Machine-learning estimates, not calculations

| Crystal | Space group | Case | Functional | Remark | Result |
|---|---|---|---|---|---|
| GaN | - | nearest-neighbor Be<sub>i</sub>–Hf<sub>Ga</sub> pair | ML-estimated DFT-HSE06 | - | binding energy E<sub>b</sub> for Hf<sub>Ga</sub>[+] + Be<sub>i</sub>[2+] + 2 e⁻ -> (Hf<sub>Ga</sub>–Be<sub>i</sub>)[+] (energy cost of separating the pair) -0.18 eV |
| quartz (SiO<sub>2</sub>) | P3<sub>2</sub>21 | nearest-neighbor Sn<sub>Si</sub>–Nb<sub>Si</sub> pair | ML-DFT-HSE06 | - | binding energy E<sub>b</sub> for Nb<sub>Si</sub>[+] + Sn<sub>Si</sub>[0] -> (Nb<sub>Si</sub>–Sn<sub>Si</sub>)[+] (energy cost of separating the pair) 0.05 eV |
| 4H-SiC | P6<sub>3</sub>mc | nearest-neighbor O<sub>i</sub>–K<sub>i</sub> pair | ML-DFT-HSE06 | - | binding energy E<sub>b</sub> for K<sub>i</sub>[+] + O<sub>i</sub>[2-] -> (K<sub>i</sub>–O<sub>i</sub>)[-] (energy cost of separating the pair) 1.49 eV |
| baddeleyite-type HfO<sub>2</sub> | - | nearest-neighbor Li<sub>i</sub>–Co<sub>i</sub> pair | ML-predicted DFT-HSE06 | shallow levels aren't counted | (0/+) thermodynamic transition level above the valence band edge 4.71 eV |